ML-DFT (r2SCAN) gives the (100) facet of CsMg₂LiO₄ (I4/mcm, no. 140) an ionization potential of 3.46 eV.

ML-DFT (r2SCAN) predicts that Zr₄NiPd (P4/mcc, no. 124) has a ΔEf of -0.38 eV atom⁻¹.

ML-DFT (r2SCAN) predicts that Pr₇Co₆Al₇ (R3̄, no. 148) has an ωp of 1.60 eV.

ML-DFT (r2SCAN) predicts that the (110) surface of Nb8IrRuS8 (I4/m) has an E_vac − EF of 3.91 eV.

ML-r2SCAN, quasi-harmonic to first order predicts that MgBe2Si3N6 (Cm) has a r²SCAN orientation-averaged coefficient of linear thermal expansion at 300 K of 3.8 ppm/K.

ML-DFT (r2SCAN) gives the (001) facet of FeTa₂O₇ (Cm, no. 8) a surface energy of 0.72 J m-2.

ML-hybrid DFT (HSE06) gives amorphous Ga88Al12 oxynitride with 40% N (remark: a learned potential made the glass) a predicted electronic gap counting tail states of 3.16 eV.

ML-DFT-PBEsol gives the (110) facet of HfZrAl₆ (I4mm, no. 107) a surface energy of 1.76 J m-2.

ML-r2SCAN with HSE06 band edges predicts that interstitial H in Sr5V3O12F (P63/m) (remark: further charges may be stable) has an E(1+/0) - E_VBM of 3.92 eV.

ML-r2SCAN with HSE06's shift predicts that amorphous Ta–Hf–Si–O (15.1 at.% Ta, 12.9 at.% Hf, 2.8 at.% Si and 69.2 at.% O) (remark: a learned potential made the glass; this method failed a lab check) has a predicted optical band gap Eg from the Tauc plot of 4.88 eV.

ML-RPBE predicts that the (112̄0) facet of Hf₃NbCo₈ (R3m, no. 160) has a DFT-RPBE adsorption energy E_ads of H of -0.77 eV.

ML-hybrid DFT (HSE06) gives Cs2LiAlP2 (P63) an ε_inf of 5.74.